crystal & symmetry & method & result \\
\hline
IrCu5Ge6 & Cmmm & ML-DFT-r2SCAN & minimum unscreened plasma energy over polarizations 4.62 eV \\
AgTeSe$_{4}$ & P2/c & ML-r2SCAN+rVV10 & phonon cut-off frequency ν$_{max}$ 230 cm⁻¹ \\